# Surrogate-model predictions

## interface of In0.6875Al0.125Ga0.1875As with InAs0.8125P0.1875 (substrate: InP(001))
ML-HSE06 + SOC results
remark: this method failed a lab check
hole barrier from In0.6875Al0.125Ga0.1875As into InAs0.8125P0.1875: -0.07 eV

## interface of GaAs0.1875Sb0.8125 with InP (substrate: GaAs(001))
ML-HSE06 + SOC results
remark: this method failed a lab check
hole barrier from GaAs0.1875Sb0.8125 into InP: 1.24 eV

## interface of GaP0.9375Sb0.0625 with AlAs0.0625P0.9375 (substrate: Ge(110))
ML-HSE06 + SOC results
remark: this method failed a lab check
hole barrier from GaP0.9375Sb0.0625 into AlAs0.0625P0.9375: 0.72 eV

## interface of InAs with Cd0.1875Mg0.8125S (substrate: GaSb(110))
ML-HSE06 + SOC results
remark: this method failed a lab check
hole barrier from InAs into Cd0.1875Mg0.8125S: 1.81 eV

## interface of In0.5Al0.5P with Ge0.90625Sn0.09375 (substrate: GaAs(001))
ML-HSE06 + SOC results
remark: this method failed a lab check
hole barrier from In0.5Al0.5P into Ge0.90625Sn0.09375: -1.52 eV

## interface of Al0.375Ga0.625As0.75P0.25 with In0.5625Ga0.4375P (substrate: In0.625Al0.0625Ga0.3125As0.625P0.375(001))
ML-HSE06 + SOC results
remark: this method failed a lab check
hole barrier from Al0.375Ga0.625As0.75P0.25 into In0.5625Ga0.4375P: 0.21 eV

## Cd0.3125Mg0.6875Te/Cd0.3125Mg0.6875S0.1875Te0.8125 on CdTe(001)
ML-HSE06 + SOC results
remark: this method failed a lab check
hole barrier from Cd0.3125Mg0.6875Te into Cd0.3125Mg0.6875S0.1875Te0.8125: -0.01 eV

## interface of GaAs0.375Sb0.625 with Al0.375Ga0.625Sb (substrate: GaSb(110))
ML-HSE06 + SOC results
remark: this method failed a lab check
hole barrier from GaAs0.375Sb0.625 into Al0.375Ga0.625Sb: 0.06 eV